ML-HSE06 + SOC gives InAs/In$_x$Al$_{1-x}$Sb (x = 0.1875), pseudomorphic on InP(001) (remark: this method failed a lab check) a valence-band edge of InAs above that of In$_{0.1875}$Al$_{0.8125}$Sb of -0.46 eV.